None of the values below was calculated or measured; each is a machine-learned estimate of what the named method would yield. Some random noise has been added.

The value we adopt for the surrogate HSE interstitial trapping energy of one sulfur atom in an interstitial position trapped by the Mg3V cluster in diamond cubic Si (Fd3̄m, cubic) (remark: all defects neutral) is 4.95 eV.
Using surrogate HSE, we find that the binding energy (positive if they attract) (between neutral defects) for the Ti–Na complex (Ti<sub>i</sub>–Na<sub>i</sub>) in diamond (carbon) is 4.82 eV.
Estimated pair binding energy (neutral pair from neutral constituents, > 0 is attractive) for the Re_Ge–Pd_i pair in diamond-cubic germanium (surrogate HSE): about 1.3 eV.
Surrogate r2SCAN+rVV10 | an interface holding 1/2 ML of oxygen between Ni(111) and rutile-structured TiO2(101) (remark: this method failed a lab check: a work of adhesion's change between two substrates) | relaxed work of separation (impurity left on the energetically preferred surface) | 0.4 J m⁻²
Property: binding energy (energy released when two neutral defects form a neutral pair); system: the 1NN complex of gallium substituting for Mo with an added zinc atom on top of the layer in monolayer MoSe2; surrogate HSE value: about 2.29 eV.
In surrogate r2SCAN+rVV10, the relaxed film-substrate work of separation associated with NbO(110) covered first with 5.0 oxygen atoms per square nanometre and then with Nb(110) (remark: this method has passed no lab check, and failed one on pairs that react) is 3.21 J m⁻².
Property: cluster binding energy (isolated neutral vacancy and dopants minus the neutral cluster); system: a monovacancy with one S and one N substituted in its first shell in diamond cubic silicon (Fd-3m); surrogate HSE value: 5.2 eV.
The surrogate HSE value of the sequential binding energy (energy with which the preformed neutral cluster holds one further neutral interstitial) for the zinc interstitial added to a monovacancy with one As substituted in its first shell in α-Ge is 4.2 eV.
Here the defect binding energy (pair and separate parts all uncharged, positive means bound) for one niobium atom in place of a host W atom immediately neighbouring one zirconium atom in place of a host W atom in monolayer WSe2 is given by surrogate HSE as about 0.6 eV.
For substitutional molybdenum complexed with a lithium interstitial in Si (elemental silicon), surrogate HSE gives the complex binding energy for neutral pair from neutral constituents (isolated defects minus complex) as about 1.78 eV.
For Ir(111) on KCl(001) with 1.0e15 carbon atoms per square centimetre where the two meet (remark: not checked against measurements), the separation energy per unit area (after relaxation, impurity kept on the side that minimizes the energy) at the surrogate r²SCAN level of theory is 0.05 J m⁻².
Density functional theory with surrogate HSE puts the binding energy (positive if they attract) (between neutral defects) for Mg on Ge's site next to interstitial Zr in diamond-cubic Ge (Fd-3m) at about 2.3 eV.
The surrogate r²SCAN functional places the dopant segregation energy (positive if the dopant prefers the semiconductor interior to every interface site) for an extra hafnium atom between lattice sites placed at the LaSi2-on-SiGe(110) interface (remark: an idealized interface) at -2.6 eV.
The surrogate r²SCAN result for the interfacial segregation energy (energy at the preferred interface site, taking the semiconductor interior as zero) of the Zr2Si/Ge(001) interface with an interstitial iron atom (remark: an idealized interface) is about -3.0 eV.
Turning to germanium occupying one Si site at the plane of contact between Pb (fcc) and Si(111) (remark: an idealized interface), the surrogate r²SCAN segregation energy (best interface site versus semiconductor bulk, negative values favour pile-up) amounts to -0.08 eV.
At the surrogate r²SCAN level, the interfacial segregation energy (energy at the preferred interface site, taking the semiconductor interior as zero) for the Te_Si substitutional defect at an interface site in the Zn (hcp)/SiGe(110) stack (remark: an idealized interface) is -1.71 eV.
